Calculated results with some random noise added

| Crystal | Space group | System | Theory | Remark | Result |
|---|---|---|---|---|---|
| alpha-alumina | - | fluorine–hafnium defect pair (F_O–Hf_Al) | approximate HSE06 | some electrons of F_O–Hf_Al(-3) may be the host's own; some electrons of F_O–Hf_Al(-4) may be the host's own | transition level (3−/4−) above Ev 7.66 eV |
| germanium-I | - | carbon-vacancy complex (C_Ge–Va_Ge) | approximate HSE06 | at or just beyond a band edge in HSE06 | transition level (3−/4−) above Ev 0.49 eV |
| Si2N2O | Cmc21 | vacancy of N next to interstitial H | approximate HSE06 | v_N–H_i(0) can rearrange into a lower defect; v_N–H_i can rearrange into a lower defect | transition level (0/2−) above Ev 4.88 eV |
| monoclinic hafnium oxide | P21/c | yttrium–yttrium defect pair (Y_Hf–Y_Hf) | approximate HSE06 | the host may rearrange around Y_Hf–Y_Hf(+1) | donor level (+/0) above Ev 0.09 eV |
| monoclinic gallium oxide | - | nitrogen–zinc defect pair (N_O–Zn_Ga) | approximate HSE06 | - | double acceptor level (−/2−) above Ev 2.94 eV |
| zincblende SiGe | - | antimony–vacancy defect pair (Sb_Si–Va_Si), chemically ordered alloy | approximate HSE06 | Sb_Si–v_Si(0) can rearrange into a lower defect; Sb_Si–v_Si(-1) can rearrange into a lower defect; Sb_Si–v_Si can rearrange into a lower defect | acceptor level (0/−) above Ev 0.75 eV |
| c-boron arsenide | - | carbon–vacancy defect pair (C_As–Va_As) | approximate HSE06 | C_As–v_As(0) can rearrange into a lower defect; at or just beyond a band edge in HSE06 | donor level (+/0) above Ev -0.75 eV |
| 4H-SiC | P63mc | B on C's site next to Be on Si's site | approximate HSE06 | B_C–Be_Si(+2) can rearrange into a lower defect; B_C–Be_Si(+2) has rearranged away from the named sites; B_C–Be_Si can rearrange into a lower defect | transition level (2+/−) above Ev 0.23 eV |